an ML model of a dielectric-dependent hybrid+SOC gives the KNbO3/KxNa1−xSbO3 (x = 0.5) interface grown on Ba0.5Sr0.5HfO3(001) (remark: this method failed a lab check) a CBM of K0.5Na0.5SbO3 relative to KNbO3 of -1.40 eV.

ML-r²SCAN+rVV10 predicts that the ScSb(100) [Fm-3m]/Sr(0001) [P6_3/mmc] interface (remark: this method failed a lab check) has a work of interfacial separation of 1.19 J/m2.

ML-r2SCAN gives the (001) surface of BaSiP2 (space group I-42d, #122) an ionization potential (IP) of 4.57 eV.

ML-PBEsol gives the (103) surface of TaCuGa2 (space group Immm, #71) a surface energy σ of 1.65 J/m2.

ML-r2SCAN predicts that PrNiSi2 (space group Cmcm, #63) has a shear modulus μ of 75 GPa.

ML-r2SCAN gives Ca2SrGe2O7 (space group P21/c) a low-frequency dielectric constant of 10.8.

ML-r2SCAN predicts that Hf2Si/3C-SiC(110) has an interfacial energy σ of 2.16 J/m2.

ML-HSE06+SOC predicts that the Al0.5Ga0.5As0.625P0.375/AlP interface grown on Si0.75Ge0.25(001) (remark: this method failed a lab check) has a VBM of Al0.5Ga0.5As0.625P0.375 relative to AlP of 0.67 eV.

ML-HSE06+SOC predicts that the In0.125Al0.4375Ga0.4375N/In0.1875Al0.5Ga0.3125N interface grown on GaN(10−10) (remark: this method failed a lab check) has a CBM of In0.1875Al0.5Ga0.3125N relative to In0.125Al0.4375Ga0.4375N of -0.09 eV.

ML-r2SCAN gives a film of crystalline MoAlN2 on amorphous HfO2, with 2 O/nm² at the interface (remark: a learned potential made the glass; this method failed a lab check) a gate electrode EWF of 4.22 eV.

an ML model of the study of adsorption in HSE06 (starting from r²SCAN's structures) predicts that the (001) surface of Y3Pt4Al7 (space group C2/m) has an E_ads of CO (HSE06) of -1.35 eV.

ML-HSE06 predicts that the (110) surface of Li5SbO5 (space group C2/m, #12) (from the bulk band edges) has an ionization potential (IP) of 6.58 eV.

ML-r²SCAN and r²SCAN+rVV10 predicts that BaAg2GeSe3S (space group P1, #1) has a low-frequency dielectric constant of 12.2.

ML-r2SCAN gives Sr2Ir4SnSb3 (space group P-4m2, #115) a predicted energy gap of 0.00 eV.

ML-r²SCAN+rVV10 predicts that Al0.59Ti0.36Zr0.05Ox glass (remark: a learned potential made the glass) has a per-atom formation energy of -3.27 eV/atom.

ML-r²SCAN+rVV10 predicts that the ZrIr3(110) [Pm-3m]/As2Se3(010) [P2_1/c] interface (remark: this method failed a lab check) has a work of interfacial separation of 2.86 J/m2.

ML-r2SCAN predicts that the (301) surface of Ir8Ge (space group I4/mmm, #139) has an E_vac − E_F of 5.35 eV.

ML-r2SCAN predicts that Zn3N2 (space group C2/m, #12) has an electron-phonon resistivity at 300 K of 66 uOhm cm.

ML-r2SCAN gives Se at infinite dilution in fcc Pd an E_sol relative to the pure solute element of -0.06 eV.

ML-r²SCAN with HSE06 band edges predicts that a Cu(Ga) center in LiGaTeS (space group Cc, #9) (optimal growth conditions for forming the defect) (remark: further charges may be stable) has an E_form (E_F at midgap) of 0.87 eV.

ML-HSE06 gives Cs10PoH3I3O7 (space group P-1, #2) a predicted energy gap of 3.12 eV.

ML-r2SCAN predicts that Zr2B7 (space group Pbam, #55) has an incompressibility of 227 GPa.

ML-r²SCAN+rVV10 gives W(110) bonded to rock salt-structured KBr(110) (remark: this method failed a lab check) a work of separation (WoS) of 0.56 J/m2.

ML-r²SCAN with HSE06 band edges gives a Si(Ga) center in GaAl3N4 (space group Cm, #8) (optimal growth conditions for forming the defect) (remark: further charges may be stable) an E_form (E_F at midgap) of -0.33 eV.